Estimates for ideal, clean interfaces

Calculations on orthorhombic K2PtS2(011) on top of rock-salt NiO(100) with surrogate r²SCAN+rVV10 yield a work of separation of 0.6 J m-2.